Every entry in this file is a machine-learned estimate of what the listed functional would return, not a calculated or measured result. Some random noise has been added.

For the Be/Si(110) heterointerface hosting Sb substituting for Si (remark: an idealized interface), the ML-estimated r²SCAN interfacial segregation energy is -0.9 eV.
The ML-estimated HSE06 value of the overall binding energy for the vacancy-centred CN2V cluster in α-germanium (remark: all defects neutral) is 3.55 eV.
The predicted interface segregation energy (referenced to the dopant inside the semiconductor, negative if the best interface site attracts it) for Sn substituting for Si at the junction of WGe2 and Si(110) (remark: an idealized interface), using ML-estimated r²SCAN, is about -0.7 eV.
The best-site segregation energy (interface minus semiconductor interior) obtained with ML-estimated r²SCAN for a single In atom replacing Si at the interface of Si(110) with an overlayer of Mo (remark: an idealized interface) is -1.48 eV.
Applied to In(101) on Al-terminated LiAlO2(101) with Cl at 13.2 atoms per nm² trapped beneath the film (remark: this method failed a lab check: a work of adhesion's change between two substrates), ML-estimated r²SCAN+rVV10 gives the work of separation after relaxation as 1.1 J m-2.
As for the complex formed by a Li interstitial and a P substitutional on O in ferroelectric orthorhombic hafnium dioxide, the pair binding energy (positive if bound) for neutral pair from neutral constituents with ML-estimated HSE06 comes out at about 3.2 eV.
For a film of Ni(111) on tetragonal zirconia-type ZrO2(101) with a sheet density of 1.1e15 N atoms per cm² at the interface (remark: this method failed a lab check: a work of adhesion's change between two substrates), ML-estimated r²SCAN+rVV10 gives the relaxed separation work (lower of the values for leaving the impurity on the film or on the substrate) as 1.34 J m-2.
For a system consisting of the WSi2/Si(001) heterointerface hosting an interstitial vanadium atom (remark: an idealized interface), the ML-estimated r²SCAN segregation energy is -2.4 eV.
For the association energy (energy cost of separating the pair) for neutral defects of substitutional Ca on the Ti site neighboring substitutional Mo on the Ti site in rutile titania, ML-estimated HSE06 yields 2.2 eV.
Note that the ML-estimated r²SCAN+rVV10 work of separation (relaxed, with the impurity staying on whichever surface gives the lower energy) for Ca(111) deposited over 8.3e14 Mg atoms per square centimetre on Al-terminated Ti2AlC(0001) (remark: this method has passed no lab check, and failed one on pairs that react) is about 1.19 J m-2.
ML-estimated r²SCAN | one Mg atom in place of a host Si atom at the interface of Er3Si5 on Si(110) (remark: an idealized interface) | dopant segregation energy (best interface site relative to the semiconductor interior, negative if the interface is preferred) | -2.7 eV
As for the interface between Bi(0001) and Ti-terminated TiB2(0001) containing 1.43 ML of N (remark: not checked against measurements), the work of separation with ML-estimated r²SCAN comes out at 0.32 J m-2.
Our ML-estimated r²SCAN estimate of the interfacial segregation energy for N at a site normally held by Si located at the SiGe(110)/HfSi boundary (remark: an idealized interface) is about -2.90 eV.
The relaxed work of separation (impurity left on the energetically preferred surface) that ML-estimated r²SCAN+rVV10 assigns to Na(110) on Sn-terminated Zr2SnC(0001) with Al at a coverage of 1.50 ML trapped beneath the film (remark: this method has passed no lab check, and failed one on pairs that react) is 1.1 J m-2.
The table lists the ML-estimated HSE06 binding energy (energy released on pairing) for neutral defects for the (Ta_Ge + Ru_i) complex in diamond-cubic germanium as about 1.8 eV.
